Estimated by a model fitted to DFT

Crystal & Theory & Remark & Result \\
\hline
Bi(0001) [R-3m] on an AlGaAs$_{2}$(100) [P-4m2] [zincblende (110)] substrate & ML-predicted r2SCAN+rVV10 & this method failed a lab check: work of separation & work per unit area to separate the interface into two free surfaces 0.4 J/m² \\
Th(100) [Fm-3m] on a Si$_{2}$N$_{2}$O(110) [Cmc2$_{1}$] substrate & ML-predicted r2SCAN+rVV10 & this method failed a lab check: work of separation & work per unit area to separate the interface into two free surfaces 2.6 J/m² \\
ThP(100) [Fm-3m] on a Co$_{2}$MnAl(100) [Fm-3m] substrate & ML-predicted r2SCAN+rVV10 & - & work per unit area to separate the interface into two free surfaces 3.1 J/m² \\
TaSi$_{2}$(10-10) [P6$_{4}$22] on a PdGa(100) [P2$_{1}$3] substrate & ML-predicted r2SCAN+rVV10 & - & work per unit area to separate the interface into two free surfaces 2.9 J/m² \\
PaAs$_{2}$(001) [P4/nmm] on a LaPt$_{2}$(100) [Fd-3m] substrate & ML-predicted r2SCAN+rVV10 & - & work per unit area to separate the interface into two free surfaces 2.2 J/m² \\
La$_{2}$Si$_{2}$O$_{7}$(001) [P2$_{1}$/c] on an YVO$_{4}$(110) [I4$_{1}$/amd] substrate & ML-predicted r2SCAN+rVV10 & - & work per unit area to separate the interface into two free surfaces 1 J/m² \\
VN(100) [Fm-3m] on a BaGeF$_{6}$(01-12) [R-3m] substrate & ML-predicted r2SCAN+rVV10 & this method failed a lab check: work of separation & work per unit area to separate the interface into two free surfaces 0.7 J/m² \\
Cu$_{2}$GeTe$_{3}$(101) [Imm2] on a TiTe$_{2}$(0001) [P-3m1] substrate & ML-predicted r2SCAN+rVV10 & - & work per unit area to separate the interface into two free surfaces 0.4 J/m² \\
Ta$_{3}$B$_{2}$(110) [P4/mbm] on a PtSn$_{2}$(110) [Fm-3m] substrate & ML-predicted r2SCAN+rVV10 & - & work per unit area to separate the interface into two free surfaces 3.4 J/m² \\
NbN(10-10) [P-6m2] on a CuGaO$_{2}$(11-20) [R-3m] substrate & ML-predicted r2SCAN+rVV10 & this method failed a lab check: work of separation & work per unit area to separate the interface into two free surfaces 1 J/m² \\
V$_{3}$Ge(111) [Pm-3n] on a Cu$_{2}$SnTe$_{3}$(010) [Imm2] substrate & ML-predicted r2SCAN+rVV10 & - & work per unit area to separate the interface into two free surfaces 2.5 J/m² \\
MoB(001) [I4$_{1}$/amd] on a ZnTe(100) [F-43m] substrate & ML-predicted r2SCAN+rVV10 & this method failed a lab check: work of separation & work per unit area to separate the interface into two free surfaces 1.3 J/m² \\
Sr$_{2}$SnS$_{4}$(100) [Ama2] on an InTaO$_{4}$(110) [P2/c] substrate & ML-predicted r2SCAN+rVV10 & - & work per unit area to separate the interface into two free surfaces 1 J/m² \\
Pm-3m TiIr3(111) on Cmcm ScSi(010) & ML-predicted r2SCAN+rVV10 & - & work per unit area to separate the interface into two free surfaces 3.6 J/m² \\
LiBr(100) [Fm-3m] on a NdScO$_{3}$(100) [Pnma] substrate & ML-predicted r2SCAN+rVV10 & - & work per unit area to separate the interface into two free surfaces 0.7 J/m² \\
TbAs(100) [Fm-3m] on a CuGaSe$_{2}$(110) [I-42d] substrate & ML-predicted r2SCAN+rVV10 & this method failed a lab check: work of separation & work per unit area to separate the interface into two free surfaces 0.7 J/m² \\
SrIn$_{2}$P$_{2}$(0001) [P6$_{3}$/mmc] on a Na$_{2}$Se(111) [Fm-3m] substrate & ML-predicted r2SCAN+rVV10 & - & work per unit area to separate the interface into two free surfaces 0.4 J/m² \\
CaH$_{2}$(011) [Pnma] on a Zr$_{3}$GeO$_{8}$(101) [I-42m] substrate & ML-predicted r2SCAN+rVV10 & - & work per unit area to separate the interface into two free surfaces 1.9 J/m² \\
Al(100) [Fm-3m] on a Cu$_{3}$Al(001) [Pmmn] substrate & ML-predicted r2SCAN+rVV10 & - & work per unit area to separate the interface into two free surfaces 2.7 J/m² \\
Nb$_{2}$B$_{3}$(010) [Cmcm] on a LaGaO$_{3}$(001) [Pnma] substrate & ML-predicted r2SCAN+rVV10 & this method failed a lab check: work of separation & work per unit area to separate the interface into two free surfaces 2.9 J/m² \\
Co$_{2}$MnSi(110) [Fm-3m] on a ZrMo$_{2}$O$_{8}$(001) [C2/c] substrate & ML-predicted r2SCAN+rVV10 & this method failed a lab check: work of separation & work per unit area to separate the interface into two free surfaces 1.2 J/m² \\
Pt$_{3}$Sn(111) on a N-terminated tungsten carbide-structured TaN(10−12) substrate & ML-predicted r2SCAN+rVV10 & this method has passed no lab check, and failed one on pairs that react & reversible work per unit area to separate the interface into two free surfaces 2 J/m² \\
FeAl$_{3}$Si$_{2}$(110) [Pbcn] on a Mo(110) [Im-3m] substrate & ML-predicted r2SCAN+rVV10 & - & work per unit area to separate the interface into two free surfaces 4.2 J/m² \\
TbAs(100) [Fm-3m] on a LaMg(100) [Pm-3m] substrate & ML-predicted r2SCAN+rVV10 & - & work per unit area to separate the interface into two free surfaces 2 J/m² \\